Predictions of a model fitted to DFT for materials that may not exist:

With an ML model of the study of a defect (r2SCAN+rVV10, against HSE06's band edges, with one trapped carrier's self-interaction removed), we obtain for Tm(Al) in aluminium antimonate (P4̄2₁m) (remark: further charges may be stable) a mid-gap defect formation energy in the most favourable chemical-potential limit of 2.12 eV. With ML-r2SCAN+rVV10 with HSE06 band edges, we obtain for Cd(Zn) in ordered Sr₀.₆Ca₀.₄ZnCd₂Se₄ (P3̄) (at the chemical potential limit most favorable to the defect) (remark: further charges may be stable) an E_form (EF at midgap) of -0.04 eV. Calculations on Srᵢ in Sr₄V₂Se₉ (P2₁) (at the chemical potential limit most favorable to the defect) with ML-r2SCAN with HSE06 band edges (remark: further charges may be stable) yield an E_form (EF at midgap) of 2.13 eV. Calculations on F(S) in BaBiBS₄ (C2/m) (at the chemical potential limit most favorable to the defect) with ML-r2SCAN+rVV10 with HSE06 band edges (remark: further charges may be stable) yield an E_form (EF at midgap) of 0.27 eV.